Approximate values from a learned model for materials that may not exist (not calculations)

amorphous Si62Hf29Na9 oxide by ML-r2SCAN+rVV10 (remark: a learned potential made the glass) -> material density 4.1 g/cm³
glassy Ge61Te3Se36 by ML-r2SCAN+rVV10 (remark: a learned potential made the glass) -> material density 4.9 g/cm³